Machine-learning estimates, not calculations

estimated r2SCAN+rVV10 gives monoclinic GdNbO4(010) with a cubic LaSn3(100) overlayer (remark: this method failed a lab check: work of separation) a work of separation of 0.96 J/m². estimated r2SCAN+rVV10 predicts that rhombohedral SrCN2(11-20) with a tetragonal V3B2(100) overlayer (remark: this method failed a lab check: work of separation) has a work of separation of 1.63 J/m². estimated r2SCAN+rVV10 gives Fd-3m ZrW2(100) on I41md NbAs(001) a work of separation of 4.54 J/m². estimated r2SCAN+rVV10 predicts that cubic Na2S(110) with a trigonal CaMg2Sb2(10-11) overlayer has a work of separation of 0.59 J/m². estimated r2SCAN+rVV10 predicts that hexagonal Lu(0001) with a hexagonal Ru7B3(11-20) overlayer has a work of separation of 4.9 J/m². estimated r2SCAN+rVV10 gives orthorhombic BaGeO3(001) with a rhombohedral GaF3(11-20) overlayer a work of separation of 0.97 J/m². estimated r2SCAN+rVV10 gives cubic BaSnO3(110) with a cubic TmAu(100) overlayer (remark: this method failed a lab check: work of separation) a work of separation of 3.5 J/m². estimated r2SCAN+rVV10 predicts that cubic V3Sn(100) with a cubic V3Ge(100) overlayer has a work of separation of 4.96 J/m². estimated r2SCAN+rVV10 predicts that Fm-3m InTe(111) on P-3m1 Ag2F(01-11) has a work of separation of 1.25 J/m². estimated r2SCAN+rVV10 predicts that cubic TaN(100) with a cubic MgPd(110) overlayer has a work of separation of 1.96 J/m². estimated r2SCAN+rVV10 predicts that I4/mmm ZrAl3(001) on Fm-3m Au(110) has a work of separation of 3.13 J/m². estimated r2SCAN+rVV10 gives hexagonal Tc(0001) with an orthorhombic ZrTe5(010) overlayer a work of separation of 1.47 J/m². estimated r2SCAN+rVV10 predicts that tetragonal AgIn5Se8(001) with a cubic Cu(100) overlayer (remark: this method failed a lab check: work of separation) has a work of separation of 1.15 J/m². estimated r2SCAN+rVV10 predicts that trigonal SrZn2P2(0001) with a tetragonal YPO4(100) overlayer has a work of separation of 0.59 J/m². estimated r2SCAN+rVV10 predicts that orthorhombic Ba2ZnAs2(110) with a tetragonal Pt2Si(100) overlayer (remark: this method failed a lab check: work of separation) has a work of separation of 1.5 J/m². estimated r2SCAN+rVV10 gives orthorhombic PtSi(011) with a tetragonal RuO2(101) overlayer a work of separation of 2.34 J/m².